Hf(10-11) deposited on CuAlTe2(110)
functional: ML-r2SCAN+rVV10
remark: this method failed a lab check
work of separation W_sep: 2.2 J m⁻²

Ac(111) deposited on Si(111)
functional: ML-r2SCAN+rVV10
remark: this method failed a lab check
work of separation W_sep: 2.7 J m⁻²

Gd2BiO2(101) deposited on WSi2(001)
functional: ML-r2SCAN+rVV10
remark: this method failed a lab check
work of separation W_sep: 1.7 J m⁻²

I4/mmm MoSi2(110) on F-43m CuI(110)
functional: ML-r2SCAN+rVV10
remark: this method failed a lab check
work of separation W_sep: 1.0 J m⁻²

P63mc PbI2(0001) on Fm-3m Na2O(110)
functional: ML-r2SCAN+rVV10
remark: this method failed a lab check
work of separation W_sep: 0.3 J m⁻²

MoSi2(110) deposited on CaPtO3(110)
functional: ML-r2SCAN+rVV10
remark: this method failed a lab check
work of separation W_sep: 3.3 J m⁻²

BaTe(100) deposited on FeAs2(010)
functional: ML-r2SCAN+rVV10
remark: this method failed a lab check
work of separation W_sep: 0.5 J m⁻²

R-3m Sr2NI(0001) on P-3m1 Pr2O3(01-11), fit 2
functional: ML-r2SCAN+rVV10
remark: this method failed a lab check
work of separation W_sep: 0.3 J m⁻²

hexagonal C(0001) deposited on Nb(111), coincidence cell 3
functional: ML-r2SCAN+rVV10
remark: this method failed a lab check
work of separation W_sep: 1.2 J m⁻²

NiB(110) deposited on Ta3N5(001)
functional: ML-r2SCAN+rVV10
remark: this method failed a lab check
work of separation W_sep: 2.5 J m⁻²

NiAs(10-10) deposited on BaSnF6(10-10)
functional: ML-r2SCAN+rVV10
remark: this method failed a lab check
work of separation W_sep: 0.2 J m⁻²

LaGa2(0001) deposited on BeTe(110)
functional: ML-r2SCAN+rVV10
remark: this method failed a lab check
work of separation W_sep: 1.4 J m⁻²